Estimates for ideal, clean interfaces

Formula; Theory; Remark; Ideal work of separation [J m-2]
P42/mnm MnO2(100) on I-42d CuPN2(101); ML-predicted r2SCAN+rVV10; -; 1.62
I41/amd Zr9S2(001) on Fm-3m HfN(100); ML-predicted r2SCAN+rVV10; -; 3
I-43m Pd16S7(110) on P63/mmc Ru2B3(10-10); ML-predicted r2SCAN+rVV10; -; 3.31
Ag(100) on top of BiO2(111); ML-predicted r2SCAN+rVV10; this method failed a lab check: work of separation; 1.86
Hf3AlN(001) on top of CuGaS2(101); ML-predicted r2SCAN+rVV10; this method failed a lab check: work of separation; 2.35
TbTe(100) on top of Li2Se(110); ML-predicted r2SCAN+rVV10; this method failed a lab check: work of separation; 0.34
Er(0001) on top of SrS(100); ML-predicted r2SCAN+rVV10; this method failed a lab check: work of separation; 0.96
CaAg(010) on top of β-Co(110); ML-predicted r2SCAN+rVV10; -; 2.2
Tb(10-11) on top of CoGa(110); ML-predicted r2SCAN+rVV10; -; 3.04
TiRe(111) on top of Mg2Si(111); ML-predicted r2SCAN+rVV10; this method failed a lab check: work of separation; 3.79
InGaO3(0001) on top of NaCl(110); ML-predicted r2SCAN+rVV10; -; 0.47
PtSe2(0001) on top of ZrCoBi(100); ML-predicted r2SCAN+rVV10; this method failed a lab check: work of separation; 1.28
YPd3(100) on top of ZrGe2(001); ML-predicted r2SCAN+rVV10; -; 3.12
RuAl(110) on Sn-ended SrSnO3(010) (orthorhombic perovskite structure); ML-predicted r2SCAN+rVV10; this method failed a lab check: a work of adhesion's change between two substrates; 2.43
R-3c Al2O3(0001) on R-3m Cs2O(0001); ML-predicted r2SCAN+rVV10; -; 1.23
Fm-3m PtIn2(111) on P42/mnm CrO2(101); ML-predicted r2SCAN+rVV10; -; 1.43
Pm-3m ScAl3(100) on Fd-3m Si(100); ML-predicted r2SCAN+rVV10; this method failed a lab check: work of separation; 2.15
ZrSi(001) on top of NaYS2(0001); ML-predicted r2SCAN+rVV10; this method failed a lab check: work of separation; 0.46
Ti2GaC(0001) on top of NbAs(101); ML-predicted r2SCAN+rVV10; -; 3.82
Ti3O(0001) on top of cubic BN(110); ML-predicted r2SCAN+rVV10; this method failed a lab check: work of separation; 3.87
Sc(0001)/NiSi(011) (MnP type) interface; ML-predicted r2SCAN+rVV10; this method has passed no lab check, and failed one on pairs that react; 4.03
PbTe(110) on top of InGaP2(112) [zincblende (110)]; ML-predicted r2SCAN+rVV10; -; 0.46
Pmmn Cu3Sn(100) on I4/mmm MoSi2(110); ML-predicted r2SCAN+rVV10; -; 2.59
Fm-3m NdN(100) on P63mc GaN(10-10); ML-predicted r2SCAN+rVV10; -; 1.47